Estimates for ideal, clean interfaces

Formula; Functional; Work of separation (WoS) [J m-2]
Fm3̄m NaBr (110)/F4̄3m BAs (110) interface; ML-estimated r2SCAN+rVV10; 0.27